Estimated by a model fitted to DFT

I-4 Cu2ZnSnS4(001) on I41/a SrMoO4(001) by ML-estimated r2SCAN+rVV10 → work of separation W_sep 0.86 J m⁻²
hexagonal La(0001) on a body-centered cubic K(110) substrate by ML-estimated r2SCAN+rVV10 → work of separation W_sep 0.62 J m⁻²
tetragonal SrGa4(101) on a CsCl-type HoRh(111) substrate by ML-estimated r2SCAN+rVV10 → work of separation W_sep 3.05 J m⁻²
Fm-3m Ir(111) on Fm-3m Rb2O(100) by ML-estimated r2SCAN+rVV10 (remark: this method failed a lab check: work of separation) → work of separation W_sep 0.79 J m⁻²
orthorhombic CaTiO3(001) on a cubic GaSb(110) substrate by ML-estimated r2SCAN+rVV10 → work of separation W_sep 0.39 J m⁻²
V(110) on NbB(111) (CrB structure) by ML-estimated r2SCAN+rVV10 (remark: this method has passed no lab check, and failed one on pairs that react) → work of separation W_sep 5.34 J m⁻²
orthorhombic FeB(210) on a rhombohedral NiS(11-20) substrate by ML-estimated r2SCAN+rVV10 → work of separation W_sep 1.98 J m⁻²
hexagonal WSe2(0001) on a low-temperature CrI3(0001) substrate by ML-estimated r2SCAN+rVV10 → work of separation W_sep 0.25 J m⁻²
Fm-3m ErAs(100) on P63/mmc BN(0001) by ML-estimated r2SCAN+rVV10 (remark: this method failed a lab check: work of separation) → work of separation W_sep 0.39 J m⁻²
orthorhombic Nb2C(100) on a tetragonal Ta2Ni(101) substrate by ML-estimated r2SCAN+rVV10 → work of separation W_sep 5.26 J m⁻²
RuAl(110) coating on MgF2(101) by ML-estimated r2SCAN+rVV10 (remark: this method failed a lab check: a work of adhesion's change between two substrates) → work of separation W_sep 0.63 J m⁻²
cubic ScPt(110) on a fcc Cu(100) substrate by ML-estimated r2SCAN+rVV10 → work of separation W_sep 2.91 J m⁻²